Within an ML model of a dielectric-dependent hybrid + SOC, the junction between PbZrO3 and PbHfO3 on a (001) BaHf0.75Sn0.25O3 substrate (remark: this method failed a lab check) is found to have a valence band offset Ev(first layer) − Ev(second layer) of 0.03 eV. CaAlSiO4F (space group C2/c) was studied in ML-r²SCAN, where its static k value equals 9.4. a trigonal Ta2N (11-2-1) contact on rhombohedral RbErO2 (0001) was studied in ML-r²SCAN+rVV10 with HSE06 band edges (remark: this method failed a lab check; 4f levels left out), where its Schottky barrier to the conduction band equals 4.45 eV. Within ML-r²SCAN, the Al(Ir) alloy at 400 K is found to have a free energy change per solute atom on segregation from the bulk to grain boundaries of -0.63 eV.